Estimates, from a fitted model

# ML-estimated heat of formation [eV/atom]; ML-estimated volume per atom [Å³/atom]; ML-estimated incompressibility [gigapascals]; ML-estimated thermal conductivity [W/(m K)]
Br4 In1 Tl1, -1.0 34.2 13.9 0.43
AgPF6 (silver hexafluorophosphate), -2.4 13.82 20.6 0.8
Ga0.9Pd0.1 (I4/mmm, no. 139), -0.22 17.29 75 37
I1 O3 Si1 Y1, -3.1 18.08 67 3.3
Ce1 Cs2 N2, -0.74 26.5 30.8 2.1
Bi1 Mg1, -0.27 29.1 35.3 16
Al6 Yb1, -0.22 19.00 76 30
Fe2 Pt5, -0.21 14.35 244 20
PrH3 (praseodymium trihydride), -0.60 10.88 75 4.6
Fe4C, 0.05 10.17 170 14
Gd5 N3, -1.4 19.21 96 9
Y2 Zr1, -0.06 29.4 52 12
Zn0.951Cu0.0127K0.0014S, -1.0 19.81 75 13
SbBr5 (antimony pentabromide) (P2_1/c, no. 14), -0.48 36.5 7.7 0.77
K6Y4Pb2O11, -2.5 16.85 73 1.8
Mo4 S11 (P2_1/c, no. 14), -0.66 19.74 37.4 7.4
Ge1 Pt3, -0.40 14.82 229 1.5
Ag6 Cr1 O6, -0.65 14.72 64 0.9
Fe1 Y1, -0.05 20.6 72 11
F1 Fe2 Na6 O6 Rb1 (Pnma, no. 62), -1.9 14.84 52 2.0
Cl6 Se1 Tl2, -0.75 27.1 20.4 0.56
O8 Pt1 Se2 (C2/m, no. 12), -0.61 13.68 37.7 7.2
ZnAsO5H3, -1.4 10.72 44.2 2.1
Rb3AlN2, -0.42 22.7 34.0 1.6
Ag12 S13 Sb4 (I-43m, no. 217), -0.20 22.1 27.8 0.35
Ce2RuN3, -1.4 13.71 181 5.6
In3 Mg3 Nd1, -0.34 24.6 49.6 24